The following values are all machine-learning estimates of the named functional's results, rather than calculations or measurements. Some random noise has been added.

Property: E$_{bind}$ for neutral defects (positive means attraction); system: Ti on Mo's site next to interstitial Mn in 2H-MoS2 (P63/mmc); surrogate HSE06 value: about 1.5 eV.
Here the binding energy of the added interstitial for chromium at an interstitial site trapped by a vacancy decorated with three Te on adjacent substitutional sites in diamond-cubic Ge (Fd-3m) (remark: all defects neutral) is given by surrogate HSE06 as 1.6 eV.
In this work, the overall binding energy for a vacancy decorated with two Zn and one Se on adjacent substitutional sites in diamond-cubic germanium (Fd3̄m, #227) (remark: all defects neutral) at the surrogate HSE06 level is 4.8 eV.
[surrogate r2SCAN+rVV10] The impurity-modified work of separation for a film of La(001) on GaN(11-20) with oxygen at an areal density of 13.2 nm^-2 at the interface (remark: this method failed its lab check) is about 0.84 J/m2.
For reference, the surrogate r²SCAN segregation energy (final minus initial energy as the dopant leaves the semiconductor interior for the best interface site) for an interface between ScNi2Ga and Si(001) containing interstitial oxygen (remark: an idealized interface) is -0.80 eV.
Result for the H_Ge-Alᵢ complex in zinc-blende SiGe (ordered alloy), surrogate HSE06 level, pair binding energy (isolated defects minus complex) for neutral pair from neutral constituents: 4.0 eV.
Modelling a vacancy whose nearest neighbours include two Zn and one Se in α-Ge with surrogate HSE06, one finds that the vacancy-dopant cluster binding energy (amount by which the neutral cluster lies below all its isolated neutral parts) is about 4.1 eV.
For the Cu(111)/NiGe(011) junction incorporating a sheet density of 7.0e14 chlorine atoms per cm² (remark: this method has passed no lab check, and failed one on pairs that react), the surrogate r2SCAN+rVV10 work of separation after relaxation is 0.3 J/m2.
The interfacial segregation energy obtained with surrogate r²SCAN for one tungsten atom in an interstitial position at the plane of contact between V and Si(110) (remark: an idealized interface) is -3.5 eV.
Surrogate HSE06 puts the sequential binding energy (energy with which the preformed neutral cluster holds one further neutral interstitial) for an extra chlorine atom between lattice sites added to a cluster of four S substituted next to a vacancy in Si-I at 2.0 eV.
The entry for Nb on SiGe(110) with an interstitial platinum atom at the interface (remark: an idealized interface) records the surrogate r²SCAN interfacial segregation energy (energy at the preferred interface site, taking the semiconductor interior as zero) as -3.06 eV.
Note that the surrogate HSE06 Eb for neutral pair from neutral constituents (positive = bound) for Bi on O's site next to P on Mg's site in MgO (Fm-3m) is 5.7 eV.
For substitutional indium on the Si site at the interface of Y on Si(111) (remark: an idealized interface), the surrogate r²SCAN bulk-to-interface transfer energy (dopant energy at the best interface site minus that in the semiconductor) is about -2.05 eV.
